Reminder to self: ML-estimated band-gap energy of SnZrO4 = 4.9 electron-volts.
Under ambient conditions, Ni2La2Se2O3 has an ML-estimated band gap of 0.55 electron volts.
Furthermore, NaYMo2O8 exhibits an ML-estimated static dielectric constant of 16.5.
The ML-estimated formation energy of SrSm2S4 equals -2.18 eV/atom.
> what's the room-temperature ML-estimated Debye temperature of Rb7Se12Sb12?
164 K
This thesis concerns MnZnGd2O6, which has an ML-estimated static permittivity of 19.3.
Hint: BrRu (Pm-3m) has an ML-estimated enthalpy of formation from the elements of -0.13 eV/atom.
Te3S2's ML-estimated formation enthalpy is 0.01 eV/atom.